Estimated by a model fitted to DFT

Task: estimate the ML-predicted HSE06 result for Al replacing a Hf atom next to Lu at a Hf site in m-HfO2.
Answer: E_B (neutral) 1.52 eV